Estimates from a network trained on simulations for possibly hypothetical materials (not simulated directly).

Calculations on a substitutional gadolinium impurity at the zinc site in AgZn₃GaS₅ in P1 with ML-r²SCAN with HSE06 band edges (remark: further charges may be stable; 4f levels left out) yield a donor level (0/+1) below E_c of 0.04 eV.

With ML-r2SCAN, we obtain for CoPd₂Pt in P4/mmm a logarithmic derivative of the magnetic moment with respect to volume of 0.28.